A fitted model's guesses for materials that may not exist

* ferric oxide (Fe2O3) (space group I41/amd), (110) face, from the bulk band edges: ML-r2SCAN meta-GGA ionization potential 6.35 eV
* Zr2Mn3Cr2Re3Mo2 (space group P4/mmm): ML-DFT (PBEsol) estimated band gap 0.00 eV
* CuMg4Ti (space group I4/mmm): ML-r2SCAN meta-GGA plasma energy in r2SCAN 3.89 eV
* IrSn (space group P63/mmc), (11-23) surface: ML-RPBE adsorption energy of H by RPBE -0.53 eV
* AlITe2 (space group I212121), (011) face: ML-r2SCAN meta-GGA ionization potential 5.77 eV
* Co2Li3Ta3 (space group R3m): ML-r2SCAN meta-GGA estimated band gap 0.00 eV
* Sr3GeO(100)/BaTe(100) heterojunction: ML-r2SCAN+rVV10 with HSE06 band edges valence offset (film less substrate) 2.26 eV
* Sc(10-10)/1L-phosphorene contact: ML-r2SCAN+rVV10 unrelaxed work of separation 5.65 J/m²
* In0.875Ga0.125As0.8125P0.1875/In0.5625Al0.125Ga0.3125As heterojunction, (001) orientation, at the in-plane lattice constant of AlAs: ML-HSE06 + SOC (remark: this method failed a lab check) hole barrier from the first layer into the second 0.08 eV
* FrAuSn (space group P-62m): ML-r2SCAN meta-GGA bulk modulus 23.2 GPa
* GdNb3O9 (space group C2/m): ML-r2SCAN meta-GGA hole mass 3.19 m_e
* Se6BrN2O15 (space group Pbcn): ML-r2SCAN meta-GGA hole mass 4.7 m_e
* CrF6Ti (space group C2/m): ML-r2SCAN meta-GGA (remark: without LO-TO splitting) highest zone-center phonon 633 cm-1
* CdCu2Se2SiTe2 (space group C2), Cu-site vacancy: ML-r2SCAN with HSE06 band edges (remark: further charges may be stable) transition level above valence band (0/-1) 0.04 eV
* NaCr2N3 (space group Cmc21): ML-DFT (PBEsol) estimated band gap 0.00 eV
* RbNa3WO5 (space group C2/m): ML-r2SCAN+U bulk modulus 49.2 GPa